compound	space group	theory	remark	result
amorphous HfGaSiSe (atomic ratio Hf:Ga:Si:Se = 24:12:6:58)	-	ML-DFT-r2SCAN	a learned potential made the glass	static dielectric constant 14.9
C₂H₅O₃Re	P2₁/c	ML-r2SCAN+rVV10	-	hole effective mass 15.5 m₀
Os(0001) in contact with Bi₂O₃(1̄01) (bismite type)	-	ML-r2SCAN+rVV10 with HSE06 band edges	-	Schottky barrier height for electrons 1.58 eV
W(110) on ThO2(110) (fluorite structure)	-	ML-r2SCAN+rVV10	this method failed a lab check	interface separation energy 1.48 J m-2